# Predictions of a model fitted to DFT for materials that may not exist (not calculations)

## C6H14ClFO3Cd [No. 2]
ML-r2SCAN+SOC results
r2SCAN-calculated gap including spin-orbit effects: 5.1 eV

## BaZnOTe [No. 186]
ML-r2SCAN+SOC results
r2SCAN-calculated gap including spin-orbit effects: 2.3 eV

## Ge6H8Te4 [P-1]
ML-r2SCAN+SOC results
r2SCAN-calculated gap including spin-orbit effects: 1.2 eV

## AlGa5Te2Au2Se8 [No. 62]
ML-r2SCAN+SOC results
r2SCAN-calculated gap including spin-orbit effects: 1.1 eV

## BaSr3N2H2 [No. 8]
ML-r2SCAN+SOC results
r2SCAN-calculated gap including spin-orbit effects: 1.9 eV

## Ba4N2HBr [R-3m]
ML-r2SCAN+SOC results
r2SCAN-calculated gap including spin-orbit effects: 1.3 eV

## C16H22F4Cl2N2 [No. 2]
ML-r2SCAN+SOC results
r2SCAN-calculated gap including spin-orbit effects: 3.9 eV

## CsN3 [No. 140]
ML-r2SCAN+SOC results
r2SCAN-calculated gap including spin-orbit effects: 4.7 eV

## Na2W3Te3O16 [P-1]
ML-r2SCAN+SOC results
r2SCAN-calculated gap including spin-orbit effects: 3.1 eV

## ZnBe2Se3 [No. 5]
ML-r2SCAN+SOC results
r2SCAN-calculated gap including spin-orbit effects: 3.1 eV

## B12H7Cl2NO6 [No. 7]
ML-r2SCAN+SOC results
r2SCAN-calculated gap including spin-orbit effects: 4.0 eV

## CsAcPuS4 [P21/m]
ML-r2SCAN+SOC results
r2SCAN-calculated gap including spin-orbit effects: 0.5 eV

## Cs3AuAs2 [R-3c]
ML-r2SCAN+SOC results
r2SCAN-calculated gap including spin-orbit effects: 1.1 eV

## C10H7Cl2NO3S [P-1]
ML-r2SCAN+SOC results
r2SCAN-calculated gap including spin-orbit effects: 3.2 eV

## BiB2RhF12 [No. 2]
ML-r2SCAN+SOC results
r2SCAN-calculated gap including spin-orbit effects: 2.4 eV

## Cd21H14N2O3 [No. 4]
ML-r2SCAN+SOC results
r2SCAN-calculated gap including spin-orbit effects: 0.4 eV

## Ra2PbCeO6 [No. 148]
ML-r2SCAN+SOC results
r2SCAN-calculated gap including spin-orbit effects: 2.3 eV

## Cs8Cu8I3Br21 [No. 5]
ML-r2SCAN+SOC results
r2SCAN-calculated gap including spin-orbit effects: 0.6 eV

## GeSe2Hg2 [No. 143]
ML-r2SCAN+SOC results
r2SCAN-calculated gap including spin-orbit effects: 0.7 eV

## TaO(PO4) [No. 62]
ML-r2SCAN+SOC results
r2SCAN-calculated gap including spin-orbit effects: 3.5 eV

## Cs2K3CuSb2 [No. 166]
ML-r2SCAN+SOC results
r2SCAN-calculated gap including spin-orbit effects: 1.5 eV

## C11H8AuCl2N [No. 9]
ML-r2SCAN+SOC results
r2SCAN-calculated gap including spin-orbit effects: 2.5 eV

## Tl5S5Br [Pmn21]
ML-r2SCAN+SOC results
r2SCAN-calculated gap including spin-orbit effects: 1.1 eV

## K2USi4O12 [No. 2]
ML-r2SCAN+SOC results
r2SCAN-calculated gap including spin-orbit effects: 2.6 eV